{"formula": "interface between a-HfTiO₄ and 4H-SiC", "xc": "ML-r2SCAN with hybrid band edges", "remark": "a learned potential made the glass; this method failed a lab check", "CBO (insulator relative to the semiconductor) [eV]": -0.01}